## amorphous Si59Al35Cu6 oxynitride with 58% N
ML-r2SCAN+rVV10 results
remark: a learned potential made the glass
energy of formation ΔEf: -1.8 eV atom⁻¹

## amorphous Ge–Te–Se (22 at.% Ge, 3 at.% Te and 75 at.% Se)
ML-r2SCAN+rVV10 results
remark: a learned potential made the glass
energy of formation ΔEf: -0.1 eV atom⁻¹

## Ag10Te in Cmcm
ML-r2SCAN+rVV10 results
enthalpy of formation: 0.0 eV atom⁻¹

## La8GaSb5 in I-4
ML-r2SCAN+rVV10 results
predicted energy band gap: 0.0 eV

## amorphous Si-Y-Al-O-N (cation ratio Si:Y:Al = 67:17:16, N/(N+O) = 0.46)
ML-r2SCAN+rVV10 results
remark: a learned potential made the glass
tensile modulus: 148 GPa

## VPd₃ in contact with InAlP₂(001)
ML-r2SCAN with HSE06 band edges results
remark: this method failed a lab check
electron injection barrier: 1.1 eV

## orthorhombic NaP in P2₁2₁2₁, substitutional Se on the P site (Se_P)
ML-HSE results
remark: further charges may be stable
ε(1+/0) − Ev: 0.8 eV

## tetragonal PuGa₆ in P4/nbm
ML-r²SCAN results
enthalpy of formation: -0.3 eV atom⁻¹

## cubic ordered Nb₃Sn₀.₂₅Ge₀.₇₅ in Fm3̄, (201)-oriented surface
ML-r²SCAN results
surface energy: 2.1 J/m2

## amorphous Si-Al-Hf-O-N (cation ratio Si:Al:Hf = 43:36:21, N/(N+O) = 0.31)
ML-r2SCAN+rVV10 results
remark: a learned potential made the glass
mass density (ρ): 4.5 g/cm^3

## Rh(001)/Ta₂O₅(110) (B-type pentoxide type) stack
ML-r2SCAN+rVV10 with HSE06 band edges results
electron injection barrier: 2.0 eV

## amorphous Ga–Ge–Sb–Se (11 at.% Ga, 16 at.% Ge, 23 at.% Sb and 50 at.% Se)
ML-r2SCAN+D3 results
remark: a learned potential made the glass
predicted band gap excluding tail states: 1.4 eV

## ZrN(100)/single-layer BiOBr
ML-r2SCAN+rVV10 results
work of adhesion W_adh for rigid separation: 0.9 J/m2

## InₓGa₁₋ₓP (x = 0.8125)/In₀.₇₅Al₀.₁₂₅Ga₀.₁₂₅As₀.₈₇₅P₀.₁₂₅ interface, (001) orientation, at the in-plane lattice constant of InP
ML-HSE06+SOC results
remark: this method failed a lab check
barrier height for holes going from In₀.₈₁₂₅Ga₀.₁₈₇₅P to In₀.₇₅Al₀.₁₂₅Ga₀.₁₂₅As₀.₈₇₅P₀.₁₂₅: -0.3 eV

## Co2Si on Ge(111)
ML-r2SCAN with HSE06 band edges results
remark: this method failed a lab check
electron injection barrier: 0.6 eV

## CsCdBr3 in P63/mmc, interstitial Ti, in the growth that favours it most
ML-r2SCAN+rVV10 with HSE06 band edges results
remark: further charges may be stable
midgap formation energy: 1.4 eV